Machine-learning estimates, not calculations

Q: What does estimated r2SCAN+rVV10 give for Nb$_3$Ge(111) covered by LaCu$_2$(0001)?
A: The interfacial work of separation is 3.89 J/m^2.

Q: What does estimated r2SCAN+rVV10 give for Bi$_2$O$_2$Te(103) covered by Ta(110) (remark: this method failed a lab check: work of separation)?
A: The interfacial work of separation is 3.1 J/m^2.

Task: estimate the estimated r2SCAN+rVV10 result for ZnGeAs$_2$(101) covered by PtCoO$_2$(01-12) (remark: this method failed a lab check: work of separation).
Answer: interfacial work of separation 0.82 J/m^2

Task: estimate the estimated r2SCAN+rVV10 result for P63/mmc Mg(10-10) on Pnma PtSi(100).
Answer: interfacial work of separation 2.41 J/m^2